| Compound | Space group | System | Theory | Remark | Result |
|---|---|---|---|---|---|
| BaAl2C2 | Amm2 | interstitial Cu | ML-r2SCAN with HSE06 band edges | further charges may be stable | (0/+1) level relative to the valence band maximum 1.1 eV |
| IrMg2H7 | R-3m | (10-11) slab | ML-DFT-r2SCAN | - | surface formation energy 0.4 J/m2 |
| GeSe5O4F24 | I41/a | (211) surface | ML-r2SCAN+rVV10 | - | surface formation energy 0.1 J/m2 |
| PdBe2Br6 | C2/m | (131) slab | ML-DFT-r2SCAN | - | surface formation energy 0.1 J/m2 |
| In2Ge2O7 | P21/m | O and In on each other's sites, charge: 0 | ML-DFT-r2SCAN | - | antisite pair formation energy (nearby sites) 8.4 eV |
| PaTl2Br4I2 | C2/m | - | ML-r2SCAN+rVV10 | - | estimated band gap 1.1 eV |
| PdSb/InAlAs2 (001) Schottky contact | - | - | ML-r2SCAN with HSE06 band edges | this method failed a lab check | Schottky barrier height for electrons 0.6 eV |
| Zr5C4 | Pmmm | - | ML-DFT-r2SCAN | - | E_f -0.9 eV atom⁻¹ |
| Zn7Mg8GeSi16P32 | I-4 | - | ML-r2SCANh | - | estimated band gap 0.8 eV |
| amorphous SiO2/HfO2 interface modified by an oxide layer of 75 at.% La and 25 at.% Al on a cation basis | - | - | ML-DFT-r2SCAN | a learned potential made the glass; this method failed a lab check; the HfO2 is largely crystalline | Vth change -0.51 V |
| Bi2Ge3O9 | P63/m | Pb on Bi's site | an ML model of the study of a defect (r2SCAN, against HSE06's band edges, with one trapped carrier's self-interaction removed) | further charges may be stable | ΔH_f of the defect at E_F = E_VBM + E_g/2 in its most favorable growth limit 0.4 eV |
| SrCaAg2Sb2 | P1 | (01-1) surface, from the bulk band edges | ML-DFT-HSE06 | - | ionisation energy 3.3 eV |